# Values estimated by a neural network

ML-r2SCAN+rVV10 run on CsNbTe3 (C2221) finished: bulk modulus = 20.1 GPa
ML-r2SCAN+rVV10 with HSE06 band edges run on Ga2AsP(100) [zincblende (110)]/MoSe2(0001) interface finished: valence offset (film less substrate) = 0.05 eV